These calculated values have been blurred a little, so none is exact.

For a defect pair of substitutional lutetium on the hafnium site and substitutional scandium on the hafnium site (Lu_Hf–Sc_Hf) in m-HfO₂, the approximate hybrid DFT (HSE06) binding energy of the complex for (Lu_Hf–Sc_Hf) (q = -2) from Lu_Hf (q = -1) + Sc_Hf (q = -1) (isolated defects minus complex) is 0.19 eV.
For the interface of Al0.25Ga0.75As on GaAs(001), we find the approximate hybrid DFT (HSE06) conduction-band edge of Al₀.₂₅Ga₀.₇₅As above that of GaAs to be about 0.17 eV.
The approximate DFT (r2SCAN) number for the Qd of migration of the Co_Cu–V_Cu pair in Cu is about 2.26 eV.
Evaluating the binding energy of the complex for (Ti_Si–V_N) (q = +3) from Ti_Si (q = 0) + V_N (q = +3) (isolated defects minus complex) for a defect pair of substitutional titanium on the silicon site and a missing nitrogen atom (Ti_Si–V_N) in β-Si₃N₄ with approximate DFT (r2SCAN) gives about 0.68 eV.
The value we adopt for the approximate DFT (r2SCAN) (+1/−1) CTL above the VBM of a defect pair of substitutional lithium on the zinc site and a missing oxygen atom (Li_Zn–V_O) in ZnO is about 1.2 eV.
Based on approximate r²SCAN+rVV10 with HSE06 band edges, the conduction-band edge of Mo₀.₂₅W₀.₇₅S₂ above that of PtSSe for Mo₀.₂₅W₀.₇₅S₂/PtSSe bilayer is estimated at 0.0 eV.
The φBn obtained with approximate r²SCAN+rVV10 with HSE06 band edges for Rh(111) (Fm3̄m)/B₄C(010) (Cm) (remark: this method failed a lab check: a barrier's change between two metals on one substrate) is 2.3 eV.
Our approximate hybrid DFT (HSE06) estimate of the metastable (+8/+7) CTL above the VBM for a defect pair of substitutional fluorine on the oxygen site and substitutional nitrogen on the oxygen site (F_O–N_O) in anatase TiO₂ (#141) (remark: F_O–N_O(+8) may not be converged) is 1.39 eV.
For a system consisting of a defect pair of a substitutional bismuth atom and a substitutional carbon atom (Bi_Si–C_Si) in Si, the approximate DFT (r2SCAN) E_rel (lowest found at r = 4.52 Å, q = +1, zero at the nearest pair) is 0.01 eV.
Question: For migration of the Ag_Au–V_Au pair in Au, what is the energy at the top of the highest solute-atom jump in approximate DFT (r2SCAN)? Answer: 0.4 eV.
